Learned estimates of DFT results for possibly hypothetical materials:

tin(100) in contact with lead(II) oxide (001) by ML-r2SCAN+rVV10 (remark: this method failed a lab check) → work of separation 0.36 J/m²
Ba3 Fe4 O26 Re1 V6 (P-1) by ML-HSE06 → electronic permittivity 4.35
K impurity in Ti at T = 750 K by ML-r2SCAN → free energy of segregation to grain boundaries -0.49 eV
Ge2 N6 Sr5 (C2/c), Sr interstitial (Sr$_\text{i}$) by ML-HSE06 (remark: further charges may be stable) → transition level above valence band (+1/0) 2.53 eV